CaSnO3/PbSnO3 on LaScO3(001) / an ML model of a dielectric-dependent hybrid + spin-orbit coupling (remark: this method failed a lab check) / conduction band offset (second layer relative to the first layer) -0.24 eV
largely disordered AgPb deposited on Al2O3 / ML-r²SCAN (remark: a learned potential made the glass) / ideal work of separation with unrelaxed surfaces 0.35 J/m2
ErAs contact to GaN(10-10) / ML-r2SCAN with HSE06 band edges (remark: this method failed a lab check; 4f levels left out) / electron injection barrier 1.00 eV
tetragonal Bi2 Ca1 S4 (space group P4/nbm, tetragonal), In incorporated on the Bi sublattice (In_Bi) / ML-r2SCAN+rVV10 with HSE06 band edges (remark: further charges may be stable) / (+1/0) charge transition level above the VBM 0.23 eV
orthorhombic Mg14 Sc1 Y1 (110) (space group Amm2, orthorhombic) / ML-r²SCAN / work function 3.60 eV
tetragonal MoO2(101) on top of cubic Lu2O3(100) / ML-r2SCAN+rVV10 (remark: this method failed a lab check) / W_sep 1.78 J/m2
tetragonal BaHBr(001) with a rhombohedral MgPdF6(01-12) overlayer, fit 2 / ML-r2SCAN+rVV10 with HSE06 band edges / valence band offset (film relative to the substrate) -3.37 eV
tetragonal Ag2 Fe2 S5 Se2 Sr3 (space group I4/mmm, tetragonal) / ML-r2SCAN and PBEsol+U / high-frequency dielectric constant 10.4
monoclinic vanadium(II) phosphate (V3(PO4)2) (space group C2/m, monoclinic) / ML-HSE / estimated bandgap energy 3.74 eV
In0.75Ga0.25As/In0.625Al0.125Ga0.25As on MgS(001) / ML-HSE06 + spin-orbit coupling (remark: this method failed a lab check) / conduction band offset (second layer relative to the first layer) 0.21 eV
Ta5As4 on diamond(110) / ML-r²SCAN / interface energy E_int 4.17 J/m2
amorphous Si70Al24Ti6 oxynitride with 9% N / ML-r²SCAN (remark: a learned potential made the glass) / formation energy per atom (ΔE_f) -2.76 eV atom⁻¹
rhombohedral Cu4 Rh1 Sn1 (space group R3, rhombohedral) / ML-r2SCAN, quasi-harmonic to first order / r²SCAN orientation-averaged coefficient of linear thermal expansion at 300 K 15.4 ×10⁻⁶ K⁻¹
tetragonal Se7 Zr4 (space group P-42m, tetragonal) / ML-r²SCAN / G-modulus 35.7 GPa
P0.8Ta0.2O2.5 gate dielectric on GaN / ML-r2SCAN with hybrid band edges (remark: a learned potential made the glass; this method failed a lab check) / CBO (insulator relative to the semiconductor) 3.51 eV
orthorhombic Cu1 Sr2 (001) (space group Pnma, orthorhombic) / ML-r²SCAN / chlorine adsorption energy calculated with the r²SCAN functional -3.11 eV
cubic ordered In0.75Ga0.25As (space group P-43m, cubic), C incorporated on the As sublattice (C_As) / ML-HSE (remark: further charges may be stable) / (0/-1) charge transition level above the VBM 0.04 eV
amorphous Hf52Mg29Zr19 oxynitride with 52% N / ML-r²SCAN (remark: a learned potential made the glass) / total dielectric constant (electronic + ionic) 22.5
orthorhombic Ba1 Mg3 O4 (space group Aem2, orthorhombic), Ba hopping between interstitial positions, ion charge: 1, path: the easiest / ML-r2SCAN on a learned potential's paths / migration barrier 1.11 eV
amorphous Mo68P32 / ML-r²SCAN (remark: a learned potential made the glass; the modulus is about 15% above a fully relaxed glass's) / Young's modulus 197 GPa
GaSb/In0.8125Al0.1875As0.6875Sb0.3125 on In0.25Al0.75Sb(001) / ML-HSE06 + spin-orbit coupling (remark: this method failed a lab check) / conduction band offset (second layer relative to the first layer) -0.43 eV
orthorhombic Ag3 As1 Se4 (space group Pmn21, orthorhombic), O incorporated on the Se sublattice (O_Se) / ML-DD-RSH-CAM (remark: further charges may be stable) / (+1/0) charge transition level above the VBM 0.16 eV
monoclinic Ag2 Hf1 S1 Te2 (space group C2/m, monoclinic), Ag vacancy (V_Ag) / ML-r2SCAN with HSE06 band edges (remark: further charges may be stable) / (0/-1) charge transition level above the VBM 0.00 eV
triclinic F6 Mn1 Ni1 (space group P-1, triclinic) / ML-r2SCAN+U and HSE06 / static dielectric constant κ 5.63
Fe6Sn3W3O16 (space group P2/c) / ML-r2SCAN+U+rVV10 (remark: without LO-TO splitting) / ω_max(Γ) 808 cm⁻¹
tetragonal Hf2 Mg9 Th1 Zn4 (space group P-4m2, tetragonal) / ML-r²SCAN / Drude plasma frequency calculated with r2SCAN 3.23 eV
tetragonal Mn1 Pd6 Te1 (space group P4/mmm, tetragonal) / ML-r²SCAN / bare plasma frequency ω_pl 3.34 eV
tetragonal Cs5 K9 Rb6 S10 (112) (space group P-4m2, tetragonal), from the bulk band edges / ML-HSE / ionisation energy 3.21 eV
rhombohedral Er4 Ni1 Pd1 Rh2 (space group R-3m, rhombohedral) / ML-GGA-PBEsol / bulk elastic modulus 120 GPa
hexagonal Cr1 Ga1 La3 S7 (space group P63, hexagonal) / ML-r²SCAN / G-modulus 28.5 GPa
hexagonal Hf1 Mn1 Zn2 (space group P63/mmc, hexagonal) / ML-r²SCAN / estimated bandgap energy 0.00 eV
tetragonal Au2 Cu1 Pd4 Rh2 (space group P4/m, tetragonal) / ML-DFT-LDA / G-modulus 66 GPa